Cu(111) on a MoO$_3$(100) substrate by ML-r²SCAN+rVV10 with HSE06 band edges => electron barrier height 0.36 eV
Ir(001) on a La-terminated La$_2$SiO$_5$(010) substrate by ML-r²SCAN+rVV10 with HSE06 band edges => electron barrier height 3.08 eV
Pd(111) on Cu2O(111) (cuprite structure) by ML-r²SCAN+rVV10 with HSE06 band edges => electron barrier height 1.14 eV
Re(0001) on a GaN(11−20) substrate by ML-r²SCAN+rVV10 with HSE06 band edges => electron barrier height 1.10 eV
Ni(111) on Ta3N5(110) (pseudobrookite structure) by ML-r²SCAN+rVV10 with HSE06 band edges => electron barrier height 0.51 eV
Fe(110) on a CaF$_2$(110) substrate by ML-r²SCAN+rVV10 with HSE06 band edges => electron barrier height 3.70 eV
CuZn(110) on NaF(001) (rock salt structure) by ML-r²SCAN+rVV10 with HSE06 band edges => electron barrier height 4.11 eV
Mo(110) on In2O3(01−12) (corundum structure) by ML-r²SCAN+rVV10 with HSE06 band edges => electron barrier height -0.64 eV